Estimates for ideal, clean interfaces

{"compound": "film of tetragonal Cr5B3(101) on TiO2(112) [I41/amd]", "method": "surrogate r²SCAN+rVV10", "remark": "this method failed a lab check: work of separation", "work of separation [J/m^2]": 2.36}
{"compound": "Pm-3n Nb3Sn(100) on Pnnm CrB4(101)", "method": "surrogate r²SCAN+rVV10", "work of separation [J/m^2]": 4.07}
{"compound": "Ia-3 Y2O3(110) on I-42d CuBS2(101)", "method": "surrogate r²SCAN+rVV10", "work of separation [J/m^2]": 1.23}
{"compound": "film of cubic TiN(100) on cubic SrSe(100)", "method": "surrogate r²SCAN+rVV10", "remark": "this method failed a lab check: work of separation", "work of separation [J/m^2]": 0.54}
{"compound": "Ru(0001)/La-terminated La2SiO5(010) (X1 oxyorthosilicate type)", "method": "surrogate r²SCAN+rVV10", "remark": "this method failed a lab check: a work of adhesion's change between two substrates", "work of separation [J/m^2]": 1.13}
{"compound": "film of orthorhombic perovskite SrRuO3(100) on cubic Laves phase YPt2(110)", "method": "surrogate r²SCAN+rVV10", "work of separation [J/m^2]": 3.59}
{"compound": "film of tetragonal Y2BiO2(103) on marcasite-type CuSe2(010)", "method": "surrogate r²SCAN+rVV10", "work of separation [J/m^2]": 0.82}
{"compound": "film of delafossite PtCoO2(01-12) on cubic RuAl(110)", "method": "surrogate r²SCAN+rVV10", "work of separation [J/m^2]": 2.92}
{"compound": "film of hexagonal SrAg5(0001) on tetragonal SnO2(101)", "method": "surrogate r²SCAN+rVV10", "remark": "this method failed a lab check: work of separation", "work of separation [J/m^2]": 2.12}
{"compound": "film of fcc Ac(111) on monoclinic YTaO4(010)", "method": "surrogate r²SCAN+rVV10", "remark": "this method failed a lab check: work of separation", "work of separation [J/m^2]": 1.2}
{"compound": "I4/mcm Mo5Si3(110) on R-3m Sb(01-15)", "method": "surrogate r²SCAN+rVV10", "work of separation [J/m^2]": 2.27}
{"compound": "film of pyrite-type PdSb2(100) on orthorhombic KAs(001)", "method": "surrogate r²SCAN+rVV10", "remark": "this method failed a lab check: work of separation", "work of separation [J/m^2]": 0.64}
{"compound": "film of hexagonal Ti2GaC(0001) on monoclinic As2Te3(100)", "method": "surrogate r²SCAN+rVV10", "remark": "this method failed a lab check: work of separation", "work of separation [J/m^2]": 3.29}
{"compound": "film of TaN(10-10) [P-6m2] on hexagonal WN(0001)", "method": "surrogate r²SCAN+rVV10", "work of separation [J/m^2]": 3.71}
{"compound": "film of cubic NbN(100) on rhombohedral Bi2GeTe4(0001)", "method": "surrogate r²SCAN+rVV10", "remark": "this method failed a lab check: work of separation", "work of separation [J/m^2]": 0.81}
{"compound": "film of hexagonal LiPd(10-11) on tetragonal CuAl2(101)", "method": "surrogate r²SCAN+rVV10", "work of separation [J/m^2]": 2.67}